Estimated by a model fitted to DFT

fcc Pt(100) deposited on monoclinic CuAl(001) | ML-predicted r²SCAN+rVV10 | separation work: 5.7 J/m^2
tetragonal Ni2B(101) deposited on tetragonal NbPd3(001) | ML-predicted r²SCAN+rVV10 | separation work: 4.48 J/m^2
tetragonal Cu2ZnSnSe4(001) deposited on trigonal MgBe2N2(0001) | ML-predicted r²SCAN+rVV10 | separation work: 0.57 J/m^2
Y(0001) on top of BaWO4(101) | ML-predicted r²SCAN+rVV10 (remark: this method failed a lab check: a work of adhesion's change between two substrates) | ideal work of separation (W_sep): 0.99 J/m^2
cubic TiN(100) deposited on cubic RuAl(111) | ML-predicted r²SCAN+rVV10 | separation work: 2.91 J/m^2
Pm-3m RuAl(100) on R3c ZnSnO3(11-20) | ML-predicted r²SCAN+rVV10 (remark: this method failed a lab check: work of separation) | separation work: 2.57 J/m^2
tetragonal MnAl(001) deposited on monoclinic Y2Si2O7(110) | ML-predicted r²SCAN+rVV10 (remark: this method failed a lab check: work of separation) | separation work: 1.23 J/m^2
AuCu3-type TmIn3(100) deposited on cubic CdTe(100) | ML-predicted r²SCAN+rVV10 (remark: this method failed a lab check: work of separation) | separation work: 1.18 J/m^2
I41/a CaMoO4(001) on P21/c TaON(100) | ML-predicted r²SCAN+rVV10 | separation work: 1.85 J/m^2
hexagonal PtSn(10-10) deposited on hexagonal NbB2(10-11) | ML-predicted r²SCAN+rVV10 | separation work: 1.78 J/m^2
hexagonal YCuO2(11-22) deposited on tetragonal AgGaSe2(101) | ML-predicted r²SCAN+rVV10 | separation work: 1.01 J/m^2
trigonal Er2O2Se(0001) deposited on hexagonal ScAl3C3(0001) | ML-predicted r²SCAN+rVV10 | separation work: 1.53 J/m^2
rhombohedral LiPb(11-20) deposited on rhombohedral Ge4As2Te7(0001) | ML-predicted r²SCAN+rVV10 (remark: this method failed a lab check: work of separation) | separation work: 0.56 J/m^2
hexagonal Pt2B(10-10) deposited on hcp Lu(0001) | ML-predicted r²SCAN+rVV10 | separation work: 4.67 J/m^2
β-W(110) deposited on cubic SrCl2(110) | ML-predicted r²SCAN+rVV10 (remark: this method failed a lab check: work of separation) | separation work: 1.23 J/m^2
cubic Mo3Si(100) deposited on rhombohedral Bi2Se3(0001) | ML-predicted r²SCAN+rVV10 (remark: this method failed a lab check: work of separation) | separation work: 2.3 J/m^2
orthorhombic Mo2C(101) deposited on cubic BaZrO3(110) | ML-predicted r²SCAN+rVV10 (remark: this method failed a lab check: work of separation) | separation work: 1.84 J/m^2
tetragonal AlGaAs2(112) [zincblende (110)] deposited on cubic TiCoSb(110) | ML-predicted r²SCAN+rVV10 | separation work: 2.39 J/m^2
orthorhombic NbB(010) deposited on cubic CoGa(110) | ML-predicted r²SCAN+rVV10 | separation work: 4.12 J/m^2
hexagonal Mg(10-10) deposited on rhombohedral La4Ti3O12(01-12) | ML-predicted r²SCAN+rVV10 (remark: this method failed a lab check: work of separation) | separation work: 1.1 J/m^2
C2/m CoGe(100) on Fm-3m La(111) | ML-predicted r²SCAN+rVV10 | separation work: 3.03 J/m^2
C15 ZrW2(110) deposited on cubic Nb3Ge(100) | ML-predicted r²SCAN+rVV10 | separation work: 5.09 J/m^2
I-42m V3S(101) on Cmcm NiB(110) | ML-predicted r²SCAN+rVV10 | separation work: 4.18 J/m^2
rhombohedral Bi(0001) deposited on α-B6O(0001) | ML-predicted r²SCAN+rVV10 (remark: this method failed a lab check: work of separation) | separation work: 1.69 J/m^2
Pnma YF3(101) on R-3m Th3N4(0001) | ML-predicted r²SCAN+rVV10 | separation work: 1.22 J/m^2
Pnma SrZnO2(101) on R-3m CdCl2(0001) | ML-predicted r²SCAN+rVV10 | separation work: 0.36 J/m^2
L12 VIr3(111) deposited on InSe(0001) (P6_3/mmc) | ML-predicted r²SCAN+rVV10 (remark: this method failed a lab check: work of separation) | separation work: 1.07 J/m^2
I4/mmm Mn2Au(110) on Fm-3m Al(110) | ML-predicted r²SCAN+rVV10 | separation work: 2.43 J/m^2
Pm-3m NiAl(110) on I4/mmm Sr3Ti2O7(001) | ML-predicted r²SCAN+rVV10 (remark: this method failed a lab check: work of separation) | separation work: 1.03 J/m^2
tetragonal ZrS(001) deposited on cubic SrPd2(110) | ML-predicted r²SCAN+rVV10 | separation work: 1.5 J/m^2
monoclinic CoGe(100) deposited on orthorhombic Rb2PtS2(001) | ML-predicted r²SCAN+rVV10 (remark: this method failed a lab check: work of separation) | separation work: 0.56 J/m^2
rosiaite-type PbSb2O6(10-11) deposited on rhombohedral InSe(0001) | ML-predicted r²SCAN+rVV10 | separation work: 0.32 J/m^2